1. Sr6Mn5Zn in Cmmm: ML-DFT-r2SCAN ε2 at 5 eV excluding the intraband (Drude) term 2.9
2. LaFe6Si2 in Cm: ML-DFT-r2SCAN ε2 at 5 eV excluding the intraband (Drude) term 7.3